Formula; Symmetry; Method; Result
Sr3LaP3; R3c; ML-r2SCAN and r2SCAN+rVV10; electronic permittivity 8.8
triclinic RhV(PO4)2F2; P-1; ML-HSE06 hybrid DFT; electronic permittivity 4.69
triclinic Na2Ho3Ga3Se2O8; P-1; ML-r2SCAN and HSE06; electronic permittivity 3.97
monoclinic Tl2Np2O7; P2/m; ML-HSE06 hybrid DFT; electronic permittivity 4.86
Rb2PdI6; P63/mmc; ML-r2SCAN and r2SCAN+rVV10; electronic permittivity 7.59
trigonal La5GdO8; P3m1; ML-r2SCAN meta-GGA; electronic permittivity 6.10
orthorhombic Sr9Zn8Sn2O21; Cmcm; ML-r2SCAN meta-GGA; electronic permittivity by r2SCAN 3.90
triclinic GaTi3O8; P-1; ML-r2SCAN meta-GGA; electronic permittivity by r2SCAN 6.59